Machine-learning estimates, not calculations

[ML-estimated r2SCAN+rVV10] YMg (111)/monoclinic molybdenum dioxide (010) interface: work of separation = 3.83 J/m²
[ML-estimated r2SCAN+rVV10] SrMg (111)/BaAg₂ (011) interface: work of separation = 1.08 J/m²
[ML-estimated r2SCAN+rVV10] P63/mmc Ta2AlC(0001) on R-3m Ba2NF(0001) (remark: this method failed a lab check: work of separation): work of separation = 1.43 J/m²
[ML-estimated r2SCAN+rVV10] Fd-3m LaPt2(110) on Fm-3m Al(110): work of separation = 3.55 J/m²